Output of a DFT surrogate for real and hypothetical materials (not simulated directly)

When orthorhombic GeS₂ (space group Pnnm) is calculated with ML-r2SCAN+rVV10, the predicted least direct gap with spin-orbit coupling is 1.77 eV.
When Na3CeY2Se6 (space group C2/m) (at 300 K) is calculated with ML-r2SCAN+rVV10, the lattice thermal conductivity is 2.96 W/(m K).
We ran ML-r2SCAN+rVV10 and PBEsol+U on monoclinic beryllium manganese indium selenide (BeMnIn₄Se₈) (space group Cm) and found that its highest polar longitudinal frequency is 474 cm-1.
When rhombohedral Ca₃Te₆IrB₂ (space group R-3m) is calculated with ML-r²SCAN, the cohesive energy is 4.05 eV/atom.
We ran ML-r²SCAN on BaBeTeO5 (space group C2/c) and found that its r2SCAN gap without the coupling is 3.04 eV.
When orthorhombic SrSb₂O₄ (space group P2₁2₁2) is calculated with ML-r²SCAN, the hole density of states mass is 4.1 m_e.
We ran ML-r2SCAN+U on rhombohedral copper tantalum oxide (Cu₂Ta₄O₁₁) (space group R-3c) and found that its log moment slope with log volume is 0.27.
We ran ML-r²SCAN on rhombohedral strontium tin niobium oxide (Sr₄Sn₃Nb₂O₁₅) (space group R-3m) and found that its distance to the next conduction band is 0.05 eV.
We ran ML-r²SCAN on rhombohedral Nb₂₄Ag₃B₃AuC (space group R-3) and found that its elastic constant (C44) is 62.5 GPa.
We ran ML-r²SCAN on orthorhombic Li₂(NH₃GaH₃)(GaH₄)₂ (space group Pnma) and found that its r2SCAN gap without the coupling is 4.97 eV.
When tetragonal LaMgSbO (space group P4/nmm) is calculated with ML-r2SCAN shifted to the HSE06 gap, the predicted onset above band gap is 0.879 eV.
When Y3ScO6 (space group R-3) (at 300 K) is calculated with ML-r²SCAN, the frequency below which heat is carried (50%) is 65.6 cm-1.
We ran ML-r2SCAN+U on triclinic Mg₂ZnCd₂NiSn₃O₁₂ (space group P-1) and found that its vibrational free energy (1000 K) is -222 meV/atom.
We ran ML-r²SCAN on tetragonal RhPd₂Al₃ intermetallic (space group P4/mmm) and found that its interband ε2 (1.5 eV) is 8.2.
When hexagonal NaAlPH (space group P6₃mc) is calculated with ML-r²SCAN, the net moment is 0.000 μB per atom.
We ran ML-r²SCAN on orthorhombic TiNi₃Ga₂ intermetallic (space group Cmmm) and found that its interband ε2 (1.5 eV) is 20.8.